Estimates for ideal, clean interfaces

According to ML-predicted r2SCAN+rVV10, hexagonal Tm(10-11)/cubic LuPd(110) has a work of separation W_sep of 2.43 J/m^2. According to ML-predicted r2SCAN+rVV10, cubic InAs(100)/cubic PbS(110) has a work of separation W_sep of 0.76 J/m^2. At the ML-predicted r2SCAN+rVV10 level, AgMg(110) deposited on Ni2Si(210) (Co2Si type) (remark: this method has passed no lab check, and failed one on pairs that react) shows a work of separation W_sep of 2.61 J/m^2. At the ML-predicted r2SCAN+rVV10 level, tetragonal CaMoO4(112)/rhombohedral KSmS2(0001) shows a work of separation W_sep of 0.33 J/m^2. At the ML-predicted r2SCAN+rVV10 level, monoclinic Pd5B2(201)/tetragonal YSi2(101) shows a work of separation W_sep of 3.39 J/m^2. At the ML-predicted r2SCAN+rVV10 level, Pm-3m HoMg(110) on Fm-3m Be2C(111) (remark: this method failed a lab check: work of separation) shows a work of separation W_sep of 1.28 J/m^2. According to ML-predicted r2SCAN+rVV10, Fm-3m Al(110) on P4/mmm CuAu(110) has a work of separation W_sep of 2.56 J/m^2. According to ML-predicted r2SCAN+rVV10, Pm-3n V3Sb(110) on Pm-3m MgAu(110) has a work of separation W_sep of 2.9 J/m^2. According to ML-predicted r2SCAN+rVV10, P63/mmc Mg(10-11) on P63mc Ru7B3(10-10) has a work of separation W_sep of 3.5 J/m^2. According to ML-predicted r2SCAN+rVV10, body-centered cubic Mo(100)/cubic GaAs(110) (remark: this method failed a lab check: work of separation) has a work of separation W_sep of 2.86 J/m^2. According to ML-predicted r2SCAN+rVV10, tetragonal Ba2Nb5O9(001)/hexagonal NiSb(10-11) has a work of separation W_sep of 1.44 J/m^2. At the ML-predicted r2SCAN+rVV10 level, tetragonal Sn(101)/tetragonal LaOF(100) (remark: this method failed a lab check: work of separation) shows a work of separation W_sep of 0.66 J/m^2. According to ML-predicted r2SCAN+rVV10, Fm-3m Ag(111) on C2/c LaNbO4(22-1) (remark: this method failed a lab check: work of separation) has a work of separation W_sep of 0.78 J/m^2. According to ML-predicted r2SCAN+rVV10, tetragonal CuAl2(110)/cubic KCl(110) (remark: this method failed a lab check: work of separation) has a work of separation W_sep of 0.36 J/m^2. At the ML-predicted r2SCAN+rVV10 level, cubic K2O(110)/hexagonal ZnO(0001)A shows a work of separation W_sep of 1.5 J/m^2. According to ML-predicted r2SCAN+rVV10, P-3m1 PtSe2(0001) on Fd-3m TiW(111) [bcc (111)] has a work of separation W_sep of 3.46 J/m^2. At the ML-predicted r2SCAN+rVV10 level, R-3m Ti5Al2C3(0001) on Pm-3m TaIr3(100) shows a work of separation W_sep of 6.21 J/m^2. According to ML-predicted r2SCAN+rVV10, Cmc21 Zn2PN3(100) on Pnma GdAlO3(100) has a work of separation W_sep of 1.19 J/m^2. According to ML-predicted r2SCAN+rVV10, I4/m Nb5Se4(100) on Fd-3m YNi2(100) has a work of separation W_sep of 1.57 J/m^2. At the ML-predicted r2SCAN+rVV10 level, cubic HfB12(100)/4H SiC(11-20) (remark: this method failed a lab check: work of separation) shows a work of separation W_sep of 3.88 J/m^2. At the ML-predicted r2SCAN+rVV10 level, P213 PtAl(110) on Pm-3m FeNi3(110) shows a work of separation W_sep of 4.01 J/m^2. At the ML-predicted r2SCAN+rVV10 level, hexagonal MoP(10-10)/hexagonal TaS2(0001) shows a work of separation W_sep of 0.58 J/m^2. At the ML-predicted r2SCAN+rVV10 level, delafossite PtCoO2(0001)/B2 HoHg(110) shows a work of separation W_sep of 4.96 J/m^2. At the ML-predicted r2SCAN+rVV10 level, fcc Cu(110)/hexagonal ZrNi3(0001) shows a work of separation W_sep of 3.47 J/m^2. At the ML-predicted r2SCAN+rVV10 level, cubic La(100)/hexagonal Ru(10-10) shows a work of separation W_sep of 3.98 J/m^2. At the ML-predicted r2SCAN+rVV10 level, Nb(110) on VSi2(11−21) (C40 structure) (remark: this method has passed no lab check, and failed one on pairs that react) shows a work of separation W_sep of 4.11 J/m^2. At the ML-predicted r2SCAN+rVV10 level, Fm-3m LaS(100) on Pm-3m MgPd(110) shows a work of separation W_sep of 1.33 J/m^2. At the ML-predicted r2SCAN+rVV10 level, Im-3m W(110) on P63/mmc AuSn(0001) shows a work of separation W_sep of 3.36 J/m^2. According to ML-predicted r2SCAN+rVV10, Pbam Pb3O4(100) on Fm-3m NaBr(110) has a work of separation W_sep of 0.42 J/m^2. According to ML-predicted r2SCAN+rVV10, rutile-type RuO2(110)/rhombohedral BaGeF6(11-20) (remark: this method failed a lab check: work of separation) has a work of separation W_sep of 0.95 J/m^2. According to ML-predicted r2SCAN+rVV10, orthorhombic RuB2(001)/face-centered cubic Ni(100) has a work of separation W_sep of 3.66 J/m^2. At the ML-predicted r2SCAN+rVV10 level, cubic MgPd(100)/monoclinic CoGe(110) shows a work of separation W_sep of 2.88 J/m^2.